Estimates for ideal, clean interfaces

hexagonal Cd(0001) on an orthorhombic HfTe5(021) substrate; surrogate r2SCAN+rVV10; ideal work of separation 0.4 J m⁻²
hexagonal Co(10-10) on an orthorhombic SrSn(001) substrate; surrogate r2SCAN+rVV10; ideal work of separation 1.8 J m⁻²
rhombohedral RbTbSe2(0001) on a GaSe(0001) (P-6m2) substrate; surrogate r2SCAN+rVV10; ideal work of separation 0.2 J m⁻²
rhombohedral Al2O3(0001) on a trigonal BaMg2Sb2(0001) substrate; surrogate r2SCAN+rVV10; ideal work of separation 2.1 J m⁻²
tetragonal CaGeN2(001) on an orthorhombic SrZrO3(010) substrate; surrogate r2SCAN+rVV10; ideal work of separation 1.7 J m⁻²
tetragonal Pd4S(001) on a cubic GaAs(100) substrate; surrogate r2SCAN+rVV10 (remark: this method failed a lab check: work of separation); ideal work of separation 3.1 J m⁻²
cubic V(110) on a cubic Li3NbO4(110) substrate; surrogate r2SCAN+rVV10 (remark: this method failed a lab check: work of separation); ideal work of separation 1.7 J m⁻²
hexagonal TaSi2(0001) on a tetragonal MoO2(100) substrate; surrogate r2SCAN+rVV10; ideal work of separation 2.1 J m⁻²
Cd(0001) on Mo2N(101) (anti-anatase structure); surrogate r2SCAN+rVV10 (remark: this method has passed no lab check, and failed one on pairs that react); ideal work of separation 1.8 J m⁻²
P4/nmm BiOCl(001) on R3m BaTiO3(11-20); surrogate r2SCAN+rVV10; ideal work of separation 0.4 J m⁻²
Fm-3m K2O(111) on F-43m AlP(100); surrogate r2SCAN+rVV10; ideal work of separation 0.7 J m⁻²
cubic MgAg(100) on a cubic Cu(111) substrate; surrogate r2SCAN+rVV10; ideal work of separation 2.3 J m⁻²